So the ML-estimated mean atomic volume of Ca2SnSe3F2 is 21.4 Å^3.
The ML-estimated volume per atom exhibited by Rb2Zn3S4O12 is 15.52 Å³.
Take the ML-estimated volume per atom of KCuAsH2O5 to be 10.45 Å³ per atom.
In contrast, Eu2FeF6 has an ML-estimated modulus of compression of 71 GPa.
Thanks — so LaI2.4Cl0.6 has an ML-estimated forbidden gap of 3.76 eV, right?
Chapter 3 focuses on Sr5Ta2.47Nb1.53O15, with an ML-estimated relative permittivity of 34.8.
Re: ML-estimated transverse sound velocity of Cd0.75Eu2.25Bi4S9
It's 1.9 km/s.
As for Ti0.62V0.38, its ML-estimated C11 is 124 gigapascals.